RhSe2Br2 bilayer by ML-r2SCAN+rVV10 (remark: this method failed a lab check) -> work of separation 0.27 J/m²
CrS2 bilayer by ML-r2SCAN+rVV10 (remark: this method failed a lab check) -> work of separation 0.39 J/m²
bilayer MnS by ML-r2SCAN+rVV10 (remark: this method failed a lab check) -> work of separation 0.38 J/m²
TiInS4 bilayer by ML-r2SCAN+rVV10 (remark: this method failed a lab check) -> work of separation 0.35 J/m²
In2Te5 bilayer (space group No. 15) by ML-r2SCAN+rVV10 (remark: this method failed a lab check) -> work of separation 0.28 J/m²
Li2TeO3 bilayer by ML-r2SCAN+rVV10 (remark: this method failed a lab check) -> work of separation 0.27 J/m²
WLi2Se4 bilayer by ML-r2SCAN+rVV10 (remark: this method failed a lab check) -> work of separation 0.21 J/m²
BiSb2F12 bilayer by ML-r2SCAN+rVV10 (remark: this method failed a lab check) -> work of separation 0.31 J/m²
Pd(OH)2 bilayer by ML-r2SCAN+rVV10 (remark: this method failed a lab check) -> work of separation 0.73 J/m²
InOCl bilayer by ML-r2SCAN+rVV10 (remark: this method failed a lab check) -> work of separation 0.21 J/m²
BiBr3 bilayer by ML-r2SCAN+rVV10 (remark: this method failed a lab check) -> work of separation 0.18 J/m²
bilayer Li2MgS2O6(H2O)2 by ML-r2SCAN+rVV10 (remark: this method failed a lab check) -> work of separation 0.46 J/m²
LaHBr2 bilayer by ML-r2SCAN+rVV10 (remark: this method failed a lab check) -> work of separation 0.21 J/m²
CoI2 bilayer by ML-r2SCAN+rVV10 (remark: this method failed a lab check) -> work of separation 0.22 J/m²
NbPtTe4 bilayer by ML-r2SCAN+rVV10 (remark: this method failed a lab check) -> work of separation 0.38 J/m²
NbOsSe4 bilayer by ML-r2SCAN+rVV10 (remark: this method failed a lab check) -> work of separation 0.37 J/m²
KCl(H2O)2 bilayer by ML-r2SCAN+rVV10 (remark: this method failed a lab check) -> work of separation 0.46 J/m²
Nb3SBr7 bilayer by ML-r2SCAN+rVV10 (remark: this method failed a lab check) -> work of separation 0.25 J/m²
Ag2WS4 bilayer by ML-r2SCAN+rVV10 (remark: this method failed a lab check) -> work of separation 0.23 J/m²
bilayer WFeCl5 by ML-r2SCAN+rVV10 (remark: this method failed a lab check) -> work of separation 0.21 J/m²
HfTiTe4 bilayer by ML-r2SCAN+rVV10 (remark: this method failed a lab check) -> work of separation 0.34 J/m²
SnSe bilayer by ML-r2SCAN+rVV10 (remark: this method failed a lab check) -> work of separation 0.49 J/m²
NiSeO3 bilayer by ML-r2SCAN+rVV10 (remark: this method failed a lab check) -> work of separation 0.34 J/m²
bilayer ThLaS6 by ML-r2SCAN+rVV10 (remark: this method failed a lab check) -> work of separation 0.32 J/m²